| Crystal | Symmetry | Method | R(450 nm) [%] |
|---|---|---|---|
| Sr3Zn4Ga4 | Immm | ML-DFT-r2SCAN | 44.0 |